Compound	Theory	Remark	Electron barrier height [eV]
fcc Cu(100) deposited on cubic InP(110)	ML-r2SCAN+rVV10 with HSE06 band edges	this method failed a lab check	0.3
Fm-3m Au(100) on P21/c Ba2TiO4(10-1)	ML-r2SCAN+rVV10 with HSE06 band edges	this method failed a lab check	3.1
hexagonal NbN(10-10) deposited on orthorhombic BaAu2P4(001)	ML-r2SCAN+rVV10 with HSE06 band edges	this method failed a lab check	0.5
I-4 Ni3P(110) on I4/mmm Cs2HgO2(001)	ML-r2SCAN+rVV10 with HSE06 band edges	this method failed a lab check	2.4
AlB2-type ThNi2(0001) deposited on orthorhombic Zn2SnO4(010) [spinel (110)]	ML-r2SCAN+rVV10 with HSE06 band edges	this method failed a lab check	-0.1
orthorhombic YGe3(001) deposited on cubic CsBr(110)	ML-r2SCAN+rVV10 with HSE06 band edges	this method failed a lab check	2.3
tetragonal Ta2Ni(110) deposited on cubic SiGe(110)	ML-r2SCAN+rVV10 with HSE06 band edges	this method failed a lab check	0.8
fcc Pt(111) deposited on cubic BeS(111)A, fit 2	ML-r2SCAN+rVV10 with HSE06 band edges	this method failed a lab check	2.2
hexagonal AuSn(10-10) deposited on cubic BaSe(100)	ML-r2SCAN+rVV10 with HSE06 band edges	this method failed a lab check	1.0
fcc Ac(111) deposited on PbFCl-type LaSF(001)	ML-r2SCAN+rVV10 with HSE06 band edges	this method failed a lab check	-0.4
pyrite-type PdSb2(100) deposited on hexagonal SrCuAs(10-10)	ML-r2SCAN+rVV10 with HSE06 band edges	this method failed a lab check	0.7
β-MoTe2(001) deposited on tetragonal CuBSe2(101)	ML-r2SCAN+rVV10 with HSE06 band edges	this method failed a lab check	2.0
hexagonal Pd2Si(10-10) deposited on cubic TiPtGe(110), fit 2	ML-r2SCAN+rVV10 with HSE06 band edges	this method failed a lab check	1.0
tetragonal FePt(001) deposited on cubic AgSbF6(100), fit 2	ML-r2SCAN+rVV10 with HSE06 band edges	this method failed a lab check	0.3
cubic NiAl(110) deposited on enargite Cu3AsS4(010)	ML-r2SCAN+rVV10 with HSE06 band edges	this method failed a lab check	0.4
hexagonal Mg(0001) deposited on hexagonal CaP(10-10)	ML-r2SCAN+rVV10 with HSE06 band edges	this method failed a lab check	0.2